Estimated by a model fitted to DFT

Compound & Theory & Remark & Result \\
\hline
Im-3m Mo(110) on Pm-3m LaPb3(110) & estimated r2SCAN+rVV10 & - & ideal work of separation (W$_{sep}$) 2.36 J m⁻² \\
Im-3m Mo(110) on Pm-3n V3Sb(100) & estimated r2SCAN+rVV10 & - & ideal work of separation (W$_{sep}$) 4.3 J m⁻² \\
Pna2$_1$ MgSiN$_2$(100) with an I4/mcm BaTe$_2$(112) overlayer & estimated r2SCAN+rVV10 & - & ideal work of separation (W$_{sep}$) 1.07 J m⁻² \\
Zr(0001) on MgO(001) (rock salt structure) & estimated r2SCAN+rVV10 & this method failed a lab check: a work of adhesion's change between two substrates & separation work 1.31 J m⁻² \\
Fm-3m HfN(100) on P63/mmc La(0001) & estimated r2SCAN+rVV10 & - & ideal work of separation (W$_{sep}$) 2.06 J m⁻² \\
P6$_2$22 CrSi$_2$(10$\bar{1}$0) with a P4/mbm Mo$_3$B$_2$(110) overlayer & estimated r2SCAN+rVV10 & this method failed a lab check: work of separation & ideal work of separation (W$_{sep}$) 5.15 J m⁻² \\
Fm$\bar{3}$m LiBr(110) with a P$\bar{6}$m2 TaN(10$\bar{1}$0) overlayer & estimated r2SCAN+rVV10 & this method failed a lab check: work of separation & ideal work of separation (W$_{sep}$) 0.26 J m⁻² \\
R$\bar{3}$m RbLuSe$_2$(0001) with an I4/m Ga$_2$Te$_5$(100) overlayer & estimated r2SCAN+rVV10 & - & ideal work of separation (W$_{sep}$) 0.34 J m⁻² \\
P$\bar{3}$m1 MgI$_2$(0001) with a P6$_3$/mmc Na$_3$P(0001) overlayer & estimated r2SCAN+rVV10 & - & ideal work of separation (W$_{sep}$) 0.19 J m⁻² \\
Cmcm BaZnOS(110) with a P$\bar{6}$2m Pt$_2$Ge(10$\bar{1}$0) overlayer & estimated r2SCAN+rVV10 & this method failed a lab check: work of separation & ideal work of separation (W$_{sep}$) 1.37 J m⁻² \\
Cmce LaOS(111) with a Fm$\bar{3}$m Co(100) overlayer & estimated r2SCAN+rVV10 & this method failed a lab check: work of separation & ideal work of separation (W$_{sep}$) 1.22 J m⁻² \\
Fm$\bar{3}$m Au(111) with a Pnma Ni$_3$B(001) overlayer & estimated r2SCAN+rVV10 & - & ideal work of separation (W$_{sep}$) 3.05 J m⁻² \\